Surrogate-model predictions

zinc-blende GaAs, Mn_Ga-V_Ga complex by ML-predicted HSE06 (remark: shallow levels aren't counted) -> ε(+1/0) − E_V 0.09 eV